Estimated by a model fitted to DFT

With estimated DFT-HSE06, we obtain for As on O's site next to Ge on Zr's site in monoclinic ZrO2 (P21/c) a binding energy (positive if they attract) (As_O(-1) + Ge_Zr(0) → As_O–Ge_Zr(-1)) of 1.47 eV.
Calculations on Al on Si's site next to Al on Si's site in 4H-SiC (P63mc) with estimated DFT-HSE06 yield a binding energy (positive if they attract) (Al_Si(-1) + Al_Si(0) → Al_Si–Al_Si(-1)) of 0.15 eV.
Calculations on a complex of niobium at the hafnium position and carbon at the oxygen position in ferroelectric orthorhombic hafnia with ML-predicted DFT-HSE06 (remark: shallow levels aren't counted) yield a transition level above valence band (-3/-4) of 5.85 eV.
Calculations on Al on Hf's site next to As on O's site in HfZrO4 (Pc) (an ordered alloy) with ML-predicted DFT-HSE06 (remark: shallow levels aren't counted) yield a transition level above valence band (+6/+4) of 1.18 eV.
With ML-estimated DFT-HSE06, we obtain for a complex of the chromium interstitial and tin at the silicon position in beta-silicon nitride (remark: shallow levels aren't counted) a transition level above valence band (+3/+2) of 0.11 eV.
Calculations on a complex of the nitrogen interstitial and chlorine at the oxygen position in alpha-aluminum oxide with surrogate DFT-HSE06 yield a binding energy (positive if they attract) (Cl_O(+1) + N_i(-1) → Cl_O–N_i(0)) of 0.72 eV.
With surrogate DFT-HSE06, we obtain for a complex of nitrogen at the oxygen position and lutetium at the gallium position in β-gallium(III) oxide (remark: shallow levels aren't counted) a transition level above valence band (+1/0) of 1.74 eV.